Estimated by a model fitted to DFT

Q: What does ML-estimated r2SCAN+rVV10 give for P63/mcm Y5Ge3(0001) on Fm-3m Ni(111)?
A: The work of separation is 3.07 J/m².

Q: What does ML-estimated r2SCAN+rVV10 give for NiMnSb(111) [F-43m] grown on CuAl(001) [C2/m]?
A: The work of separation is 2.9 J/m².

Q: What does ML-estimated r2SCAN+rVV10 give for TaRu(110) [P4/mmm] grown on Zr2InN(0001) [P63/mmc]?
A: The work of separation is 4.54 J/m².

Task: estimate the ML-estimated r2SCAN+rVV10 result for Li(110) [Im-3m] grown on CaSnO3(0001) [R-3] (remark: this method failed a lab check: work of separation).
Answer: work of separation 1.16 J/m²

Q: What does ML-estimated r2SCAN+rVV10 give for NbC(100) [Fm-3m] grown on SnF3(100) [Fm-3m] (remark: this method failed a lab check: work of separation)?
A: The work of separation is 0.82 J/m².

Q: What does ML-estimated r2SCAN+rVV10 give for Ru2B3(10-11) [P63/mmc] grown on Zr3AlN(001) [Cmcm]?
A: The work of separation is 4.09 J/m².

Task: estimate the ML-estimated r2SCAN+rVV10 result for LaCu2(10-11) [P6/mmm] grown on CoSn2(100) [I4/mcm].
Answer: work of separation 1.98 J/m²

Task: estimate the ML-estimated r2SCAN+rVV10 result for Ca(001) on IrO2(101) (rutile structure) (remark: this method has passed no lab check, and failed one on pairs that react).
Answer: work of separation 3.74 J/m²